Rough figures, taken from calculations and perturbed at random

Formula & System & Theory & Hopping barrier for long-range diffusion (in all three dimensions) [eV] \\
\hline
ZrN & Ge_Zr-V_Zr pair, rock-salt & approximate r2SCAN & 3.36 \\